Mg2Ge2As3N (space group #5) by ML-r2SCAN+rVV10 and r2SCAN => largest longitudinal open-circuit electric field per unit uniaxial stress 26 mV m/N
YHgS2 (space group #31) by ML-r²SCAN => largest longitudinal open-circuit electric field per unit uniaxial stress 62 mV m/N